# Learned estimates of DFT results

MoP(10-10) [P-6m2]/BaTe2(112) [I4/mcm] by ML-r²SCAN+rVV10 with HSE06 band edges (remark: this method failed a lab check) -> Schottky barrier height for electrons 0.79 eV
Fm-3m Ag(111) on Cmcm Ca3VN3(100) by ML-r²SCAN+rVV10 with HSE06 band edges (remark: this method failed a lab check) -> Schottky barrier height for electrons 1.38 eV
Fm-3m VH2(111) on Fm-3m CaF2(111) by ML-r²SCAN+rVV10 with HSE06 band edges (remark: this method failed a lab check) -> Schottky barrier height for electrons 3.41 eV
Y2C(0001) [R-3m]/Au2O3(110) [Fdd2] by ML-r²SCAN+rVV10 with HSE06 band edges (remark: this method failed a lab check) -> Schottky barrier height for electrons 1.10 eV
Hf2S(0001) [P63/mmc]/Ca3Ti2O7(001) [I4/mmm] by ML-r²SCAN+rVV10 with HSE06 band edges (remark: this method failed a lab check) -> Schottky barrier height for electrons -0.14 eV
Ag2F(01-11) [P-3m1]/ZrO2(001) [P42/nmc] by ML-r²SCAN+rVV10 with HSE06 band edges (remark: this method failed a lab check) -> Schottky barrier height for electrons 2.07 eV
TaSi2(0001) [P6422]/RbLaS2(10-14) [R-3m], coincidence cell 2 by ML-r²SCAN+rVV10 with HSE06 band edges (remark: this method failed a lab check) -> Schottky barrier height for electrons 0.85 eV
TiSi2(010) [Fddd]/La2Sn2O7(100) [Fd-3m] by ML-r²SCAN+rVV10 with HSE06 band edges (remark: this method failed a lab check) -> Schottky barrier height for electrons 0.60 eV
Ir(100) [Fm-3m]/GeS(100) [Pnma], coincidence cell 2 by ML-r²SCAN+rVV10 with HSE06 band edges (remark: this method failed a lab check) -> Schottky barrier height for electrons 0.68 eV
Ti6O(10-10) [P-31c]/La2O2Se(0001) [P-3m1] by ML-r²SCAN+rVV10 with HSE06 band edges (remark: this method failed a lab check) -> Schottky barrier height for electrons 0.57 eV
Fm-3m TiN(100) on I-42d ZnSnP2(110) by ML-r²SCAN+rVV10 with HSE06 band edges (remark: this method failed a lab check) -> Schottky barrier height for electrons 1.03 eV
TaB(001) [Cmcm]/AgCd2GaS4(100) [Pmn21], coincidence cell 2 by ML-r²SCAN+rVV10 with HSE06 band edges (remark: this method failed a lab check) -> Schottky barrier height for electrons 0.39 eV
CoSi(110) [P213]/MgSe2(100) [Pa-3] by ML-r²SCAN+rVV10 with HSE06 band edges (remark: this method failed a lab check) -> Schottky barrier height for electrons 1.67 eV
ScRh3(111) [Pm-3m]/MgBr2(0001) [P-3m1] by ML-r²SCAN+rVV10 with HSE06 band edges (remark: this method failed a lab check) -> Schottky barrier height for electrons 1.05 eV
Mn2Au(110) [I4/mmm]/La2O3(01-11) [P-3m1] by ML-r²SCAN+rVV10 with HSE06 band edges (remark: this method failed a lab check) -> Schottky barrier height for electrons 1.96 eV
Cmcm ZrSi2(010) on Pmc21 AlInN2(010) [wurtzite (10-10)] by ML-r²SCAN+rVV10 with HSE06 band edges (remark: this method failed a lab check) -> Schottky barrier height for electrons 0.35 eV
ScS(100) [Fm-3m]/ZrO2(100) [Pca21] by ML-r²SCAN+rVV10 with HSE06 band edges (remark: this method failed a lab check) -> Schottky barrier height for electrons 0.81 eV
ScS(100) [Fm-3m]/BaSiN2(010) [Cmce] by ML-r²SCAN+rVV10 with HSE06 band edges (remark: this method failed a lab check) -> Schottky barrier height for electrons 3.66 eV
Cmcm VB(010) on F-43m AlSb(110) by ML-r²SCAN+rVV10 with HSE06 band edges (remark: this method failed a lab check) -> Schottky barrier height for electrons 1.04 eV
CoSi2(110) [Fm-3m]/NdOBr(001) [P4/nmm] by ML-r²SCAN+rVV10 with HSE06 band edges (remark: this method failed a lab check; 4f levels left out) -> Schottky barrier height for electrons 2.36 eV
P4/mmm TaRu(110) on Pca21 HfO2(100), fit 2 by ML-r²SCAN+rVV10 with HSE06 band edges (remark: this method failed a lab check) -> Schottky barrier height for electrons 1.60 eV
LaH2(111) [Fm-3m]/CsICl2(01-12) [R-3m] by ML-r²SCAN+rVV10 with HSE06 band edges (remark: this method failed a lab check) -> Schottky barrier height for electrons 1.16 eV
BaNbO3(110) [Pm-3m]/BPO4(100) [I-4] by ML-r²SCAN+rVV10 with HSE06 band edges (remark: this method failed a lab check) -> Schottky barrier height for electrons 3.20 eV
Zn(0001) [P63/mmc]/Ba2ZrO4(001) [I4/mmm] by ML-r²SCAN+rVV10 with HSE06 band edges (remark: this method failed a lab check) -> Schottky barrier height for electrons 1.44 eV
P42/mnm RuO2(110) on P21/c HfO2(11-1) by ML-r²SCAN+rVV10 with HSE06 band edges (remark: this method failed a lab check) -> Schottky barrier height for electrons 3.55 eV
Fm-3m Ag(100) on P-3m1 SrMg2As2(0001) by ML-r²SCAN+rVV10 with HSE06 band edges (remark: this method failed a lab check) -> Schottky barrier height for electrons 0.86 eV
NbIr3(111) [Pm-3m]/Cu2SiSe3(010) [Cc] by ML-r²SCAN+rVV10 with HSE06 band edges (remark: this method failed a lab check) -> Schottky barrier height for electrons 0.47 eV
MgAg(110) [Pm-3m]/Si2CN4(100) [Aea2] by ML-r²SCAN+rVV10 with HSE06 band edges (remark: this method failed a lab check) -> Schottky barrier height for electrons 2.87 eV
Bi4Se3(0001) [R-3m]/HfO2(011) [Pbca] by ML-r²SCAN+rVV10 with HSE06 band edges (remark: this method failed a lab check) -> Schottky barrier height for electrons 2.88 eV
P42/mnm MoO2(101) on P63/m Si3N4(10-10) by ML-r²SCAN+rVV10 with HSE06 band edges (remark: this method failed a lab check) -> Schottky barrier height for electrons 3.67 eV
TiC(100) [Fm-3m]/BaO2(110) [I4/mmm] by ML-r²SCAN+rVV10 with HSE06 band edges (remark: this method failed a lab check) -> Schottky barrier height for electrons 1.71 eV
YH2(111) [Fm-3m]/GaP(110) [F-43m] by ML-r²SCAN+rVV10 with HSE06 band edges (remark: this method failed a lab check) -> Schottky barrier height for electrons 1.11 eV